Properties predicted by machine learning for materials that may not exist

When the junction between Ba$_{0.5}$Pb$_{0.5}$Zr$_{0.25}$Ti$_{0.75}$O$_{3}$ and KNbO$_{3}$, strained to SrTiO$_{3}$ (001) is calculated with an ML model of a dielectric-dependent hybrid + spin-orbit coupling (remark: this method failed a lab check), the electron barrier from the first layer into the second is -0.48 eV.

When LaScO3/KTaO3 on BiInO3(001) is calculated with an ML model of a dielectric-dependent hybrid + spin-orbit coupling (remark: this method failed a lab check), the electron barrier from the first layer into the second is -2.47 eV.

We ran an ML model of a dielectric-dependent hybrid + spin-orbit coupling on the junction between β-Ga$_{1.25}$Al$_{0.75}$O$_{3}$ and β-In$_{0.5}$Al$_{1.5}$O$_{3}$, strained to β-Ga$_{2}$O$_{3}$ ($\bar{2}$01) (remark: this method failed a lab check) and found that its electron barrier from the first layer into the second is 0.43 eV.

When KNbO3/Ba0.5Ca0.5Sn0.25Ge0.75O3 on KTaO3(001) is calculated with an ML model of a dielectric-dependent hybrid + spin-orbit coupling (remark: this method failed a lab check), the electron barrier from the first layer into the second is -0.50 eV.

When the junction between BiSc$_{0.75}$Al$_{0.25}$O$_{3}$ and La$_{0.5}$Y$_{0.5}$Al$_{0.25}$Sc$_{0.75}$O$_{3}$, strained to PbTiO$_{3}$ (001) is calculated with an ML model of a dielectric-dependent hybrid + spin-orbit coupling (remark: this method failed a lab check), the electron barrier from the first layer into the second is 2.04 eV.

When the junction between β-Ga$_{1.75}$In$_{0.25}$O$_{3}$ and β-Al$_{1.25}$In$_{0.25}$Ga$_{0.5}$O$_{3}$, strained to β-Ga$_{2}$O$_{3}$ (010) is calculated with an ML model of a dielectric-dependent hybrid + spin-orbit coupling (remark: this method failed a lab check), the electron barrier from the first layer into the second is 0.98 eV.

When the junction between PbTi$_{0.75}$Sn$_{0.25}$O$_{3}$ and SrTi$_{0.25}$Sn$_{0.75}$O$_{3}$, strained to PrScO$_{3}$ (001) is calculated with an ML model of a dielectric-dependent hybrid + spin-orbit coupling (remark: this method failed a lab check), the electron barrier from the first layer into the second is 1.27 eV.

We ran an ML model of a dielectric-dependent hybrid + spin-orbit coupling on the junction between La$_{0.5}$Bi$_{0.5}$Ga$_{0.5}$Sc$_{0.5}$O$_{3}$ and NaSb$_{0.5}$Ta$_{0.5}$O$_{3}$, strained to PbHfO$_{3}$ (001) (remark: this method failed a lab check) and found that its electron barrier from the first layer into the second is -0.33 eV.